# Neural-network predictions (not calculations)

1. pyrite-type magnesium fluoride, Fe substituting for Mg: an ML model of the study of a defect (r2SCAN, against HSE06's band edges, with one trapped carrier's self-interaction removed) (remark: further charges may be stable) defect's formation energy in mid-gap, under the growth that favours it 0.36 eV
2. rhombohedral ordered GeTe0.25S0.75 in R3m, #160, vacancy on the Te sublattice, at the allowed chemical potentials that minimize its formation energy: ML-r2SCAN+rVV10 with HSE06 band edges (remark: further charges may be stable) formation energy with Fermi level in mid gap 0.98 eV
3. La9Ni3As4Se6S18 in Cc, interstitial H: an ML model of the study of a defect (r2SCAN, against HSE06's band edges) (remark: further charges may be stable) defect's formation energy in mid-gap, under the growth that favours it 0.93 eV
4. trigonal ordered Mg0.5Zn0.5Se in P3m1, #156, Tm substituting for Mg, at the allowed chemical potentials that minimize its formation energy: ML-r2SCAN+rVV10 with HSE06 band edges (remark: further charges may be stable) formation energy with Fermi level in mid gap 0.28 eV
5. monoclinic Ag2Ga2Se3S in C2, #5, Os substituting for Ga, at the allowed chemical potentials that minimize its formation energy: ML-r2SCAN with HSE06 band edges (remark: further charges may be stable) formation energy with Fermi level in mid gap 2.21 eV
6. monoclinic Ga4SnO8 in P2/m, #10, vacancy on the O sublattice, at the allowed chemical potentials that minimize its formation energy: ML-r2SCAN with HSE06 band edges (remark: further charges may be stable) formation energy with Fermi level in mid gap 0.12 eV
7. Cu2B2TeS3 in C2, S vacancy, in the growth that favours it most: ML-r2SCAN with HSE06 band edges (remark: further charges may be stable) formation energy with Fermi level in mid gap 2.27 eV
8. Na9TiSb3S14 in P-1, interstitial H, in the growth that favours it most: ML-r2SCAN+rVV10 with HSE06 band edges (remark: further charges may be stable) formation energy with Fermi level in mid gap 0.94 eV
9. Sb2TeSe2 in R3m, Mg on Sb's site: an ML model of the study of a defect (r2SCAN+rVV10, against HSE06's band edges) (remark: further charges may be stable) defect's formation energy in mid-gap, under the growth that favours it -0.02 eV
10. RhAs2 in P21/c, Se on As's site, in the growth that favours it most: ML-r2SCAN with HSE06 band edges (remark: further charges may be stable) formation energy with Fermi level in mid gap 0.27 eV
11. triclinic In2Ga5B3Sb10 in P-1, #2, H at an interstitial site: an ML model of the study of a defect (r2SCAN+rVV10, against HSE06's band edges) (remark: further charges may be stable) defect's formation energy in mid-gap, under the growth that favours it 1.41 eV
12. ZnAs2 in P43212, Si on As's site, in the growth that favours it most: ML-r2SCAN with HSE06 band edges (remark: further charges may be stable) formation energy with Fermi level in mid gap 1.07 eV
13. GaNb3O9 in Pmc21, interstitial Cl: an ML model of the study of a defect (r2SCAN, against HSE06's band edges, with one trapped carrier's self-interaction removed) (remark: further charges may be stable) defect's formation energy in mid-gap, under the growth that favours it 2.46 eV
14. red lead (Pb3O4), Zn at an interstitial site: an ML model of the study of a defect (r2SCAN, against HSE06's band edges, with one trapped carrier's self-interaction removed) (remark: further charges may be stable) defect's formation energy in mid-gap, under the growth that favours it 1.82 eV
15. rhombohedral Cu3VTeS3 in R3m, #160, vacancy on the S sublattice, at the allowed chemical potentials that minimize its formation energy: ML-r2SCAN+rVV10 with HSE06 band edges (remark: further charges may be stable) formation energy with Fermi level in mid gap 2.52 eV
16. tetragonal RuSiO4 in I-4, #82, vacancy on the Si sublattice, at the allowed chemical potentials that minimize its formation energy: ML-r2SCAN with HSE06 band edges (remark: further charges may be stable) formation energy with Fermi level in mid gap 4.96 eV
17. orthorhombic Mg2HfSe4 in Pnma, #62, vacancy on the Mg sublattice, at the allowed chemical potentials that minimize its formation energy: ML-r2SCAN with HSE06 band edges (remark: further charges may be stable) formation energy with Fermi level in mid gap 0.67 eV
18. trigonal RbRaB2As2P in P-31m, #162, vacancy on the B sublattice, at the allowed chemical potentials that minimize its formation energy: ML-r2SCAN+rVV10 with HSE06 band edges (remark: further charges may be stable) formation energy with Fermi level in mid gap 1.71 eV
19. y-yttrium disilicate, As substituting for Si, at the allowed chemical potentials that minimize its formation energy: ML-r2SCAN with HSE06 band edges (remark: further charges may be stable) formation energy with Fermi level in mid gap 1.15 eV
20. rhombohedral lanthanum scandate (LaScO3) in R-3c, #167, Zr substituting for La, at the allowed chemical potentials that minimize its formation energy: ML-r2SCAN with HSE06 band edges (remark: further charges may be stable) formation energy with Fermi level in mid gap 0.00 eV
21. InSbS3 in Pnma, F on S's site, in the growth that favours it most: ML-r2SCAN+rVV10 with HSE06 band edges (remark: further charges may be stable) formation energy with Fermi level in mid gap 0.09 eV
22. monoclinic Bi2Si2O7 in C2/m, #12, Ga at an interstitial site: an ML model of the study of a defect (r2SCAN, against HSE06's band edges) (remark: further charges may be stable) defect's formation energy in mid-gap, under the growth that favours it 1.61 eV
23. Ag2In2TeSe3 in C2, Pd on Ag's site, in the growth that favours it most: ML-r2SCAN+rVV10 with HSE06 band edges (remark: further charges may be stable) formation energy with Fermi level in mid gap 1.10 eV
24. Sc2O3 in R-3c, interstitial N: an ML model of the study of a defect (r2SCAN, against HSE06's band edges) (remark: further charges may be stable) defect's formation energy in mid-gap, under the growth that favours it 5.60 eV